These calculated values have been blurred a little, so none is exact.

If you need the metastable transition level above valence band (0/-1) for tin at the hafnium position adjacent to tantalum at the hafnium position in monoclinic HfO2 (P21/c), approximate HSE06 hybrid DFT gives about 4.1 eV.
The approximate r2SCAN meta-GGA functional places the metastable transition level above valence band (-1/-2) for Sc on Zr's site next to Sc on Zr's site in monoclinic ZrO2 (P21/c) at about 0.69 eV.
For fluorine at the oxygen position adjacent to fluorine at the oxygen position in rock-salt MgO, approximate HSE06 hybrid DFT gives the metastable transition level above valence band (+1/0) as 5.82 eV.
With exchange and correlation described by approximate HSE06 hybrid DFT, the metastable transition level above valence band (+1/0) for N on As's site next to a vacancy of As in zinc-blende GaAs (F-43m) (remark: N_As–v_As can rearrange into a lower defect) is about 0.92 eV.
Note on an oxygen-site vacancy adjacent to a hydrogen interstitial defect in ZrSiO4 (I41/amd): metastable transition level above valence band (+3/+2) with approximate HSE06 hybrid DFT is about 3.99 eV.
Entry for magnesium at the titanium position adjacent to yttrium at the titanium position in anatase TiO2 (I41/amd): approximate r2SCAN meta-GGA metastable transition level above valence band (-1/-2) = 0.79 eV.
If approximate HSE06 hybrid DFT is used for fluorine at the oxygen position adjacent to hafnium at the aluminum position in theta-Al2O3, the resulting metastable transition level above valence band (+2/+1) is about 5.07 eV.
Approximate HSE06 hybrid DFT | Si on In's site next to a vacancy of As in CuAu-I ordered InGaAs2 (P-4m2, an ordered alloy) (remark: the host may rearrange around Si_In–v_As(0)) | metastable transition level above valence band (+1/0) | 0.16 eV
For reference, the approximate HSE06 hybrid DFT metastable transition level above valence band (+3/+2) for gallium at the cadmium position adjacent to a tellurium-site vacancy in sphalerite-type CdTe is 0.96 eV.
The approximate r2SCAN meta-GGA number for the metastable transition level above valence band (+2/+1) of nitrogen at the oxygen position adjacent to strontium at the zirconium position in monoclinic ZrO2 is 1.4 eV.
In the approximate r2SCAN meta-GGA description of magnesium at the hafnium position adjacent to tungsten at the hafnium position in monoclinic HfO2 (P21/c), the metastable transition level above valence band (+1/0) is 0.30 eV.
Entry for a zinc-site vacancy adjacent to a hydrogen interstitial defect in InGaZnO4 (P2/m, chemically ordered alloy) (remark: the host may rearrange around v_Zn–H_i(+1)): approximate HSE06 hybrid DFT metastable transition level above valence band (+1/0) = 1.09 eV.
Approximate PBE0 puts the metastable transition level above valence band (0/-1) for C on O's site next to C on O's site in monoclinic ZrO2 (P21/c) (remark: a level of C_O–C_O may be missing) at about 4.28 eV.
We consider fluorine at the carbon position adjacent to nitrogen at the carbon position in 4H-SiC (P63mc), for which the approximate r2SCAN meta-GGA metastable transition level above valence band (+2/+1) is about 1.8 eV.
Approximate r2SCAN meta-GGA | calcium at the zirconium position adjacent to titanium at the zirconium position in monoclinic ZrO2 | metastable transition level above valence band (-1/-2) | about 0.35 eV
Using approximate r2SCAN meta-GGA, we find that the metastable transition level above valence band (0/-1) for C on O's site next to interstitial H in bixbyite In2O3 (Ia-3) is 2.03 eV.
We consider fluorine at the oxygen position adjacent to nitrogen at the oxygen position in hafnon (HfSiO4), for which the approximate HSE06 hybrid DFT metastable transition level above valence band (+4/+3) is 0.1 eV.
Approximate r2SCAN meta-GGA predicts the metastable transition level above valence band (0/-1) for Be on Si's site next to F on C's site in 4H-SiC (P63mc) to be about 1.50 eV.
